a CdSe (11-20) [P6<sub>3</sub>mc]/CdZnTe<sub>2</sub> (112) [P-4m2] [zincblende (110)] stack was studied in ML-r²SCAN+rVV10, where its minimum distance across the interface d<sub>min</sub> equals 2.6 angstrom.
Ca<sub>3</sub>AlSn<sub>2</sub> (Pnma, No. 62) was studied in ML-DFT-r2SCAN, where its E<sub>form</sub> (SOC) equals -0.6 eV/atom.
BeHfV<sub>2</sub>O<sub>8</sub> (C2/c, No. 15) was studied in ML-DFT-r2SCAN, where its longitudinal sound velocity v<sub>L</sub> equals 6.4 km/s.
Sc<sub>2</sub>TaRu<sub>5</sub>Os<sub>2</sub> (P4/mbm, No. 127) was studied in ML-DFT-r2SCAN, where its unscreened Drude plasma energy equals 4.0 eV.